Machine-learning estimates, not calculations

- Pmc21 AlGaN2(100) [wurtzite (11-20)] on P63/mmc K3P(10-10): ML-r2SCAN+rVV10 work of interfacial separation 0.8 J m⁻²
- tetragonal indium bismuthide (102) on a wurtzite-derived Zn2PN3(100) substrate: ML-r2SCAN+rVV10 (remark: this method failed a lab check: work of separation) work of interfacial separation 0.7 J m⁻²
- α-V2C(010) on an orthorhombic dicalcium silicide (100) substrate: ML-r2SCAN+rVV10 (remark: this method failed a lab check: work of separation) work of interfacial separation 1.9 J m⁻²
- bcc vanadium(100) on a skutterudite iridium triarsenide (100) substrate: ML-r2SCAN+rVV10 (remark: this method failed a lab check: work of separation) work of interfacial separation 4.1 J m⁻²